ML-r²SCAN predicts that NiZnAl4 (space group #123) has a modulus of rigidity of 59 GPa. ML-r²SCAN gives MgRu3C (space group #221) a modulus of rigidity of 137 GPa. ML-r²SCAN+rVV10 predicts that barium triselenide (space group #62) has a modulus of rigidity of 18.2 GPa. ML-r²SCAN gives GaFeCo2CuO9 (space group #186) a modulus of rigidity of 91 GPa. ML-r²SCAN+U+rVV10 predicts that RbVF3 (space group #185) has a modulus of rigidity of 20.7 GPa. ML-r²SCAN+U predicts that SrCa3In2Fe2O10 (space group #64) has a modulus of rigidity of 61 GPa. ML-r²SCAN+rVV10 gives SrYAgSe3 (space group #11) a modulus of rigidity of 24.9 GPa. ML-r²SCAN+rVV10 predicts that NaLi4AgAs2Se8 (space group I-42m) has a modulus of rigidity of 9.2 GPa. ML-r²SCAN+U predicts that ZnCoF5 (space group #2) has a modulus of rigidity of 28.7 GPa. ML-r²SCAN predicts that ScRu8Ga23 (space group C2/m) has a modulus of rigidity of 64 GPa. ML-r²SCAN gives Ta21Sn7Ru30Rh3 (space group #47) a modulus of rigidity of 103 GPa. ML-r²SCAN+rVV10 predicts that AgMgAsS3 (space group P213) has a modulus of rigidity of 12.3 GPa.